Estimated by a model fitted to DFT

formula & space group & system & theory & result \\
\hline
sinoite (Si$_2$N$_2$O) & - & K–vacancy defect pair (K$_{Si}$–V$_{N}$) & ML-hybrid DFT (HSE06) & E$_{bind}$ (isolated defects minus complex) for neutral pair from neutral constituents 5.99 eV \\
polar orthorhombic HfO$_2$ & Pca2$_1$ & C–W defect pair (C$_{O}$–W$_{Hf}$) & ML-estimated hybrid DFT (HSE06) & E$_{bind}$ (isolated defects minus complex) for C$_{O}$[2+] + W$_{Hf}$[2+] -> (C$_{O}$–W$_{Hf}$)[4+] 0.97 eV \\
zinc-blende GaAs & F-43m & Hf on Ga's site next to a vacancy of As & ML-predicted hybrid DFT (HSE06) & E$_{bind}$ (isolated defects minus complex) for neutral pair from neutral constituents 1.59 eV \\
monoclinic ZrO$_2$ & P2$_1$/c & Sc–Se defect pair (Sc$_{Zr}$–Se$_{O}$) & surrogate hybrid DFT (HSE06) & E$_{bind}$ (isolated defects minus complex) for Sc$_{Zr}$[0] + Se$_{O}$[4+] -> (Sc$_{Zr}$–Se$_{O}$)[4+] 1.13 eV \\
4H-SiC & - & Al–Pt defect pair (Al$_{Si}$–Pt$_{Si}$) & estimated hybrid DFT (HSE06) & E$_{bind}$ (isolated defects minus complex) for Fermi energy at mid-gap -0.06 eV \\
zinc blende InP & F$\bar{4}$3m & La–N defect pair (La$_{In}$–N$_{P}$) & surrogate hybrid DFT (HSE06) & E$_{bind}$ (isolated defects minus complex) for La$_{In}$[0] + N$_{P}$[0] -> (La$_{In}$–N$_{P}$)[0] 0.47 eV \\
diamond cubic Si & - & Na–O defect pair (Na$_{i}$–O$_{i}$) & ML-predicted hybrid DFT (HSE06) & E$_{bind}$ (isolated defects minus complex) for neutral pair from neutral constituents 0.35 eV \\
C & Fd$\bar{3}$m & Ge–Mn defect pair (Ge$_{C}$–Mn$_{i}$) & ML-predicted hybrid DFT (HSE06) & E$_{bind}$ (isolated defects minus complex) for Ge$_{C}$[0] + Mn$_{i}$[0] -> (Ge$_{C}$–Mn$_{i}$)[0] 0.57 eV \\
rutile SnO$_2$ & P4$_2$/mnm & N–N defect pair (N$_{O}$–N$_{O}$) & ML-hybrid DFT (HSE06) & E$_{bind}$ (isolated defects minus complex) for N$_{O}$[1-] + N$_{O}$[0] -> (N$_{O}$–N$_{O}$)[1-] 0.2 eV \\
MgO & Fm-3m & Ni on Mg's site next to a vacancy of O & ML-hybrid DFT (HSE06) & E$_{bind}$ (isolated defects minus complex) for Ni$_{Mg}$[1+] + V$_{O}$[2+] -> (Ni$_{Mg}$–V$_{O}$)[3+] -0.72 eV \\
α-Al2O3 & R-3c & S on O's site next to Zr on Al's site & surrogate hybrid DFT (HSE06) & E$_{bind}$ (isolated defects minus complex) for S$_{O}$[0] + Zr$_{Al}$[1-] + e⁻ -> (S$_{O}$–Zr$_{Al}$)[2-] 0.72 eV \\
α-quartz SiO$_2$ & - & P–S defect pair (P$_{Si}$–S$_{O}$) & surrogate hybrid DFT (HSE06) & E$_{bind}$ (isolated defects minus complex) for P$_{Si}$[1+] + S$_{O}$[1+] -> (P$_{Si}$–S$_{O}$)[2+] -1.28 eV \\
bixbyite In2O3 & Ia-3 & Mg on In's site next to interstitial Ni & ML-estimated hybrid DFT (HSE06) & E$_{bind}$ (isolated defects minus complex) for neutral pair from neutral constituents 2.57 eV \\
alpha-GaN & - & P–Zr defect pair (P$_{Ga}$–Zr$_{Ga}$) & ML-hybrid DFT (HSE06) & E$_{bind}$ (isolated defects minus complex) for P$_{Ga}$[2+] + Zr$_{Ga}$[1+] -> (P$_{Ga}$–Zr$_{Ga}$)[3+] -0.74 eV \\
beta-Ga$_2$O$_3$ & C2/m & Mn–O defect pair (Mn$_{i}$–O$_{i}$) & ML-estimated hybrid DFT (HSE06) & E$_{bind}$ (isolated defects minus complex) for Mn$_{i}$[2+] + O$_{i}$[1+] -> (Mn$_{i}$–O$_{i}$)[3+] 0.24 eV \\
ZrHfO$_4$ & Pc & La–O defect pair (La$_{Zr}$–O$_{i}$), alloy with ordered site occupancy & ML-hybrid DFT (HSE06) & E$_{bind}$ (isolated defects minus complex) for La$_{Zr}$[1-] + O$_{i}$[2+] -> (La$_{Zr}$–O$_{i}$)[1+] 0.95 eV \\